# Predictions of a model fitted to DFT for known or invented materials (not simulated directly)

Calculations on Cd3AsI3 (Cmc2_1) with ML-DFT-r2SCAN yield an ion-clamped dielectric constant (r²SCAN) of 5.43.

With ML-DFT-r2SCAN, we obtain for Ba3CdNb2O9 (P-3c1) an ion-clamped dielectric constant (r²SCAN) of 4.59.